A fitted model's guesses:

With ML-r2SCAN+rVV10, we obtain for C₁₅H₈BrNS₂ (No. 2) a hole mass of 5.6 m_e.

With ML-DFT-r2SCAN, we obtain for NpTlSr<sub>2</sub>O<sub>5</sub> (Immm) a hole mass of 3.15 m_e.